Estimates, from a fitted model

# ML-estimated energy gap [eV]; ML-estimated formation enthalpy [eV/atom]; ML-estimated melting point [kelvin]; ML-estimated Debye θ [K]
Pr$_{1.95}$Nd$_{0.05}$O$_{3}$ = 4.11 -3.74 2350 350
tetragonal Bi1 S3 (P$\bar{4}$2$_{1}$m) = 1.14 -0.26 844 200
Y$_{2}$ZnS$_{4}$ thiospinel = 2.48 -1.97 1782 310
orthorhombic Cs1 Mo2 O8 Tb1 (Pbcn) = 3.70 -2.53 1395 240
Fe1 Li6 Se4 = 1.96 -1.21 1216 300
Ba1 In1 Na1 Se3 = 2.56 -1.43 1154 190
Eu$_{0.9}$Ge$_{0.1}$Se = 1.80 -2.12 1813 220
K2 Na1 Sb1 Se4 = 2.10 -0.92 821 160